Estimated by a model fitted to DFT

When Pd$_3$Sn(110) [Pm-3m] grown on Mo$_2$B(001) [I4/mcm] is calculated with surrogate r2SCAN+rVV10, the interfacial work of separation is 4.01 J m-2.
We ran surrogate r2SCAN+rVV10 on Sn(101) [I4$_1$/amd] grown on Pr$_2$O$_2$Te(101) [I4/mmm] (remark: this method failed a lab check: work of separation) and found that its interfacial work of separation is 0.72 J m-2.
When YbHg(110) [Pm-3m] grown on RbErS$_2$(0001) [R-3m] is calculated with surrogate r2SCAN+rVV10 (remark: this method failed a lab check: work of separation), the interfacial work of separation is 0.35 J m-2.
We ran surrogate r2SCAN+rVV10 on P4/mmm FeNi(001) on P63/mmc Tc(10-10) and found that its interfacial work of separation is 4.87 J m-2.